Values estimated by a neural network for possibly hypothetical materials (not calculations):

Calculations on the K$_{0.5}$Na$_{0.5}$TaO$_3$/PbZrO$_3$ heterojunction grown on BiInO$_3$(001) with an ML model of a dielectric-dependent hybrid with spin–orbit coupling (remark: this method failed a lab check) yield a band offset VBM(K$_{0.5}$Na$_{0.5}$TaO$_3$) − VBM(PbZrO$_3$) of -0.71 eV.

With ML-r2SCAN+rVV10, we obtain for the ZrN(100)/monolayer WSi$_2$N$_4$ contact a rigid work of separation of 0.61 J/m^2.

Calculations on a Cu$_4$Si$_3$O$_8$(0001) slab [R$\bar{3}$m] with ML-r2SCAN+U yield a surface energy σ of 0.97 J/m^2.

With ML-r2SCAN+rVV10 with HSE06 band edges, we obtain for NaF(100) [Fm$\bar{3}$m]/CaBr$_2$(010) [Pnnm], fit 2 a band offset VBM(NaF) − VBM(CaBr$_2$) of -1.37 eV.